Formula; Symmetry; Theory; Remark; Result
non-crystalline Si0.44Ta0.41Ca0.15Ox; -; ML-DFT-r2SCAN; a learned potential made the glass; static dielectric constant 9.7
BaSr3Ti4O12; P-1; ML-DFT-r2SCAN; -; B0 157 GPa